Formula	Theory	Remark	Unrelaxed work of separation [J/m²]
Cu3Ag on amorphous ZrO2 with 4.5 O/nm² between them	ML-r2SCAN	a learned potential made the glass	2.8
a-ZrO₂ covered by crystalline Zr₃Mg, interfacial oxygen 7 nm⁻²	ML-r2SCAN	a learned potential made the glass	3.2
a-Al₂O₃ covered by largely disordered CrMg, interfacial oxygen 4.5 nm⁻²	ML-r2SCAN	a learned potential made the glass	2.7
Ti3Ta on amorphous Al2O3 with 4.5 O/nm² between them	ML-r2SCAN	a learned potential made the glass	2.9